Properties predicted by machine learning:

At the ML-DFT-r2SCAN level, Sc4TeS2 in Cmcm shows a Poisson ratio of 0.305. At the ML-DFT-r2SCAN level, KGe3As3 in R-3m shows a Poisson ratio of 0.234. At the ML-r2SCAN+rVV10 level, YZn2Sb in Cmcm shows a Poisson ratio of 0.284. At the ML-DFT-r2SCAN level, AgMoSbO6 in P-31c shows a Poisson ratio of 0.362.